Sr3YGaO6(01-12) in R-3c | ML-r2SCAN+U | estimated band gap at the surface: 2.70 eV
amorphous Ge18In13S63Se6 | ML-r2SCAN+rVV10 (remark: a learned potential made the glass) | average CN: 2.9
Eu7H12Cl2 in P-6 | ML-r2SCAN shifted to the HSE06 gap | index of refraction at 589 nm: 2.56
In4Co4Ni2Ir5Au2 in P4/mbm | ML-DFT-r2SCAN | Im ε_inter at ħω = 1.25 eV: 36.9